Estimated by a model fitted to DFT

When tetragonal BaNb4O6(100) covered by bcc Nb(110) is calculated with ML-r2SCAN+rVV10, the separation work is 3.31 J/m^2.

When Sr(001) on BeO(11−20) (wurtzite structure) is calculated with ML-r2SCAN+rVV10 (remark: this method failed a lab check: a work of adhesion's change between two substrates), the ideal work of separation (W_sep) is 0.47 J/m^2.

We ran ML-r2SCAN+rVV10 on AlB2-type ThNi2(0001) covered by hexagonal CrSb(10-10) and found that its separation work is 3.24 J/m^2.

When Im-3m Cr(100) on P-6m2 WC(10-10) is calculated with ML-r2SCAN+rVV10, the separation work is 4.86 J/m^2.

When orthorhombic SrNbO3(010) covered by cubic HoTe(100) is calculated with ML-r2SCAN+rVV10, the separation work is 1.59 J/m^2.

When I222 Ag2BaSnSe4(010) on Cmcm InPO4(010) is calculated with ML-r2SCAN+rVV10, the separation work is 0.46 J/m^2.

We ran ML-r2SCAN+rVV10 on half-Heusler LiZnN(100) covered by monoclinic Ta2Te3(20-1) (remark: this method failed a lab check: work of separation) and found that its separation work is 0.68 J/m^2.

We ran ML-r2SCAN+rVV10 on P4/mbm YB4(110) on P4/mmm FePd(001) and found that its separation work is 4.48 J/m^2.